Machine-learning estimates, not calculations

[ML-predicted r²SCAN+rVV10] cubic CaS(100)/cubic CaSe(100) interface: work of separation W_sep = 1.2 J m-2
[ML-predicted r²SCAN+rVV10] hexagonal NbB2(10-11)/α2-Ti3Al(10-10) interface: work of separation W_sep = 4.1 J m-2
[ML-predicted r²SCAN+rVV10] cubic CeO2(110)/rhombohedral CaCN2(11-20) interface: work of separation W_sep = 1 J m-2
[ML-predicted r²SCAN+rVV10] hexagonal VP(10-10)/orthorhombic Na2PtO2(010) interface (remark: this method failed a lab check: work of separation): work of separation W_sep = 1 J m-2
[ML-predicted r²SCAN+rVV10] P-3m1 ZrTe2(0001) on P4/nmm ZrSiS(001): work of separation W_sep = 0.3 J m-2
[ML-predicted r²SCAN+rVV10] cubic ScS(100)/tetragonal CuMnAs(100) interface: work of separation W_sep = 1.3 J m-2
[ML-predicted r²SCAN+rVV10] cubic LaPb3(111)/tetragonal KN3(100) interface (remark: this method failed a lab check: work of separation): work of separation W_sep = 0.6 J m-2
[ML-predicted r²SCAN+rVV10] Pnma Ni2Ge(101) on P4/mmm FeNi(101): work of separation W_sep = 3.7 J m-2
[ML-predicted r²SCAN+rVV10] tetragonal FePd(101)/cubic CdS(111)A interface (remark: this method failed a lab check: work of separation): work of separation W_sep = 1.5 J m-2
[ML-predicted r²SCAN+rVV10] pyrite-type RuTe2(110)/cubic ZnS(110) interface: work of separation W_sep = 0.7 J m-2
[ML-predicted r²SCAN+rVV10] SiO2(001) (I-42d)/monoclinic In2Ge2O7(010) interface: work of separation W_sep = 2.1 J m-2
[ML-predicted r²SCAN+rVV10] L12 CuAu3(100)/tetragonal MnF2(100) interface (remark: this method failed a lab check: work of separation): work of separation W_sep = 0.6 J m-2
[ML-predicted r²SCAN+rVV10] cubic YSb(100)/orthorhombic PbBr2(100) interface (remark: this method failed a lab check: work of separation): work of separation W_sep = 0.7 J m-2
[ML-predicted r²SCAN+rVV10] B2 ErMg(111)/tetragonal TiSb2(112) interface: work of separation W_sep = 2.6 J m-2
[ML-predicted r²SCAN+rVV10] orthorhombic Ru2Si(010)/pyrite-type PdAs2(110) interface: work of separation W_sep = 2.6 J m-2
[ML-predicted r²SCAN+rVV10] Fd-3m Bi2Ir2O7(111) on P-3m1 MgCl2(0001) (remark: this method failed a lab check: work of separation): work of separation W_sep = 0.4 J m-2